Machine-learning estimates, not calculations

cubic BeSe(110)/hexagonal CdSe(11$\bar{2}$0) interface by ML-r2SCAN+rVV10 → work of separation 0.2 J/m²
rhombohedral RbErO$_2$(0001)/trigonal SnSe$_2$(0001) interface by ML-r2SCAN+rVV10 → work of separation 0.4 J/m²